Surrogate-model predictions

ML-predicted HSE06 gives a complex of Mo incorporated on the Al sublattice and Si incorporated on the O sublattice in theta-Al₂O₃ an E_bind for (Mo_Al-Si_O)⁵⁺ from Mo_Al⁺ + Si_O⁴⁺ (energy released on pairing) of -1.01 eV.
ML-estimated HSE06 predicts that a complex of B incorporated on the Hf sublattice and La incorporated on the Hf sublattice in monoclinic HfO₂ (No. 14) has an E_bind for (B_Hf-La_Hf)²⁻ from B_Hf⁻ + La_Hf⁻ (energy released on pairing) of 0.7 eV.
ML-HSE06 gives Re on B's site next to interstitial B in cubic BAs (F-43m) (remark: shallow levels aren't counted) a (+/0) CTL above the VBM of 1.13 eV.
ML-estimated HSE06 predicts that Co migration by the interstitial mechanism in Si (Fd-3m) (diamond-cubic, charge -1) has a migration barrier of 0.37 eV.